Machine-learning estimates, not calculations

When orthorhombic AgCuS (110) with a fcc Ag (110) overlayer is calculated with ML-estimated r²SCAN+rVV10 (remark: this method failed a lab check: work of separation), the work of separation W_sep is 1.31 J m-2.

We ran ML-estimated r²SCAN+rVV10 on Immm Nb3B4(001) on Fm-3m TaC(100) and found that its work of separation W_sep is 5.3 J m-2.

We ran ML-estimated r²SCAN+rVV10 on Ti (0001)/WB (110) (remark: this method has passed no lab check, and failed one on pairs that react) and found that its work of separation W_sep is 5.14 J m-2.

We ran ML-estimated r²SCAN+rVV10 on fcc Ag (100) with a TaN (10-11) (P-6m2) overlayer and found that its work of separation W_sep is 2.88 J m-2.

We ran ML-estimated r²SCAN+rVV10 on SiO2 (110) (I-42d) with a bcc Mo (100) overlayer (remark: this method failed a lab check: work of separation) and found that its work of separation W_sep is 2.35 J m-2.

We ran ML-estimated r²SCAN+rVV10 on hexagonal TaSi2 (10-10) with a hexagonal Tc (0001) overlayer and found that its work of separation W_sep is 4.4 J m-2.

When CoAl (110)/ε-TaN-type TaN (10−11) is calculated with ML-estimated r²SCAN+rVV10 (remark: this method has passed no lab check, and failed one on pairs that react), the work of separation W_sep is 3.18 J m-2.

When tetragonal Nb3Si2 (100) with a cubic YSb (100) overlayer is calculated with ML-estimated r²SCAN+rVV10, the work of separation W_sep is 1.91 J m-2.

We ran ML-estimated r²SCAN+rVV10 on cubic Li2AgSb (110) with a cubic LaRu2 (111) overlayer (remark: this method failed a lab check: work of separation) and found that its work of separation W_sep is 1.69 J m-2.

When tetragonal Ta2Se (001) with a bcc Nb (100) overlayer is calculated with ML-estimated r²SCAN+rVV10, the work of separation W_sep is 2.25 J m-2.

When trigonal Ge2As2Te5 (0001) with an orthorhombic YGe3 (001) overlayer is calculated with ML-estimated r²SCAN+rVV10 (remark: this method failed a lab check: work of separation), the work of separation W_sep is 0.8 J m-2.

We ran ML-estimated r²SCAN+rVV10 on cubic HfO2 (111) with a monoclinic NdSe2 (100) overlayer and found that its work of separation W_sep is 0.71 J m-2.

When R-3 La4Ti3O12(0001) on P-3m1 Ba5Ta4O15(0001) is calculated with ML-estimated r²SCAN+rVV10, the work of separation W_sep is 1.61 J m-2.

When hexagonal ZrB2 (10-11) with a cubic TaN (100) overlayer is calculated with ML-estimated r²SCAN+rVV10, the work of separation W_sep is 3.08 J m-2.

We ran ML-estimated r²SCAN+rVV10 on hexagonal VB2 (10-11) with a tetragonal FePt (001) overlayer and found that its work of separation W_sep is 5.01 J m-2.

When cubic LuS (100) with a L12 VRh3 (100) overlayer is calculated with ML-estimated r²SCAN+rVV10, the work of separation W_sep is 3.08 J m-2.